Neural-network predictions for possibly hypothetical materials:

ML-DFT (r2SCAN) predicts that Zn2Ru3Nb2 in C2/m has an ωp of 3.15 eV.